Nb7Tl2Se8OF18 (P-1) | ML-GW (G₀W₀@HSE06) | predicted VBM–CBM gap 2.14 eV
92.5SiO2·4.8La2O3·2.7Y2O3 glass | ML-DFT (r2SCAN) (remark: a learned potential made the glass) | form. energy -3.03 eV/atom